# Values estimated by a neural network

Calculations on C₂H₆Cs₃O₈P(010) (P1̄) (from the bulk band edges) with ML-HSE06 hybrid DFT yield a valence band maximum below the vacuum level of 6.0 eV.
With an ML model of the study of adsorption in HSE06 (starting from r²SCAN's structures), we obtain for IrBiTe(100) (P2₁3) a ΔE_ads(COOH) at the HSE06 level of -1.1 eV.
With ML-r²SCAN with HSE06's shift, we obtain for a-Ge₄₃Se₅₀Te₇ (remark: a learned potential made the glass; this method failed a lab check) an estimated Tauc bandgap Eg of 1.0 eV.
With ML-r2SCAN meta-GGA, we obtain for Y₃Ba deposited on amorphous HfO₂ (remark: a learned potential made the glass; this method failed a lab check) an effective work function (EWF) of 3.2 eV.
With ML-r2SCAN meta-GGA, we obtain for a dilute Si solute in Ta (Im-3m) a dissolution energy from the elemental solute of -0.7 eV.
With ML-r²SCAN+rVV10, we obtain for TlY₂Sb₂I₁₅(301̄) (C2) a valence band maximum below the vacuum level of 6.4 eV.
Calculations on V₅PdO₁₂ (Cmcm) with ML-r²SCAN+U yield a bulk modulus B of 125 GPa.
Calculations on Au₆Ag₁₄Zn₂MgSr₂ (I4/mmm) with ML-r2SCAN meta-GGA yield a bulk modulus B of 91 GPa.